Estimates, from a fitted model

Columns: ML-estimated compression modulus [GPa]; ML-estimated formation enthalpy [eV/atom]
FeI₄KO₁₂ | 40 -0.73
CsLaTa₂O₇ (cesium lanthanum tantalum oxide) | 79 -3.20
Li₂FeBr₄ (lithium iron bromide) | 22 -1.38
Fe₂AlC (iron aluminum carbide) | 180 -0.17
ClGaO | 32 -1.89
C₂MnN₂ | 40 0.06
Ge₂S₈Sr₃ | 40 -1.46
Sr3CaWSeO10 | 90 -2.63
Ca4Ce3Os3O15 | 130 -2.72
Ta₅As₆ (tantalum arsenide) | 150 -0.58
Ge₀.₀₀₈₇In₀.₈₆₁₃Ag₀.₀₄₆Pd₁.₀₈₄ [Pm3̄m, cubic] | 130 -0.58
Ni(BrO3)2 | 32 -0.25
BaOS | 50 -2.18
Cr₂GeO₄ | 130 -2.06
Na0.98Ca0.032Al0.968Mg0.02Si2O6 | 140 -3.16
Ni25Si9 | 210 -0.46
Zr₂.₈₆N₃.₄O₀.₆ | 220 -2.06
AlCo₂HgO₅Rb₂ | 56 -1.78
BaEu₂O₇S | 90 -2.94